ML estimates.

With ML-r²SCAN+rVV10, we obtain for Mg4In7Cl24F3 (Cm) a shear modulus of 10.0 GPa.